Surrogate-model predictions

At the surrogate r²SCAN+rVV10 level, a TaSe3(001)/Na3OCl(110) stack (remark: this method failed a lab check: work of separation) shows a work of separation of 0.46 J/m2.